| Formula | Space group | Functional | Estimated band gap volume deformation potential [eV] |
|---|---|---|---|
| LuSbO<sub>4</sub> | Imma, no. 74 | ML-r2SCAN+U | -5.97 |
| Al<sub>3</sub>SbTe<sub>3</sub>Br<sub>4</sub>N<sub>10</sub> | P-3m1, no. 164 | ML-r2SCAN+rVV10 | 1.60 |